Compound & Space group & Theory & Abbe number \\
\hline
Li$_4$LaAg$_3$F$_{24}$ & C222$_1$, orthorhombic & ML-r2SCAN shifted to the HSE06 gap & 6.06 \\
C$_{13}$H$_{10}$ClFO$_3$S$_2$ & P$\bar{1}$, triclinic & ML-r2SCAN+rVV10 shifted to the HSE06 gap & 15.1 \\